# Estimates from a network trained on simulations for known or invented materials

At the ML-r2SCAN+rVV10 level, amorphous Si0.66Ca0.25Zr0.09Ox (remark: a learned potential made the glass) shows an elastic modulus (E) of 70 GPa.

At the ML-r2SCAN+rVV10 level, amorphous Al0.72Zr0.13Ba0.09Si0.06Ox (remark: a learned potential made the glass) shows an elastic modulus (E) of 120 GPa.

According to ML-r2SCAN+rVV10, amorphous Ti0.35Zn0.33Si0.32Ox (remark: a learned potential made the glass) has an elastic modulus (E) of 88 GPa.

According to ML-r2SCAN+rVV10, amorphous Zr0.82Ti0.09Al0.09Ox (remark: a learned potential made the glass) has an elastic modulus (E) of 140 GPa.

At the ML-r2SCAN+rVV10 level, amorphous B80H20 at 2.302 g/cm³ (remark: a learned potential made the glass) shows an elastic modulus (E) of 335 GPa.

According to ML-r²SCAN, amorphous Mn0.64Ge0.16Zr0.16B0.04 (remark: a learned potential made the glass; the modulus is about 15% above a fully relaxed glass's) has an elastic modulus (E) of 99 GPa.

According to ML-r2SCAN+rVV10, amorphous Si0.3K0.28Al0.24B0.18Ox (remark: a learned potential made the glass) has an elastic modulus (E) of 39 GPa.

According to ML-r2SCAN+rVV10, amorphous As18Ba9Zr8Te65 (remark: a learned potential made the glass) has an elastic modulus (E) of 22 GPa.

According to ML-r2SCAN+rVV10, amorphous Zr67S33 (remark: a learned potential made the glass) has an elastic modulus (E) of 114 GPa.

At the ML-r2SCAN+rVV10 level, amorphous lanthanum zirconium oxynitride (La0.7Zr0.3O0.791N0.573) (remark: a learned potential made the glass) shows an elastic modulus (E) of 82 GPa.

At the ML-r2SCAN+rVV10 level, amorphous C0.51Sr0.32N0.17 (mass density 3.011 g cm⁻³) (remark: a learned potential made the glass) shows an elastic modulus (E) of 145 GPa.

At the ML-r²SCAN level, amorphous Fe0.61Co0.28Zr0.09Ta0.02 (remark: a learned potential made the glass; the modulus is about 15% above a fully relaxed glass's) shows an elastic modulus (E) of 143 GPa.

At the ML-r²SCAN level, amorphous tungsten-boron (70 at.% W and 30 at.% B) (remark: a learned potential made the glass; the modulus is about 15% above a fully relaxed glass's) shows an elastic modulus (E) of 282 GPa.

At the ML-r2SCAN+rVV10 level, amorphous W0.72Hf0.19Zn0.09Ox (remark: a learned potential made the glass) shows an elastic modulus (E) of 45 GPa.

According to ML-r2SCAN+rVV10, amorphous La54Ir46 oxide (remark: a learned potential made the glass) has an elastic modulus (E) of 74 GPa.

At the ML-r2SCAN+rVV10 level, amorphous silicon boron oxynitride (Si0.56B0.44O0.965N0.543) (remark: a learned potential made the glass) shows an elastic modulus (E) of 89 GPa.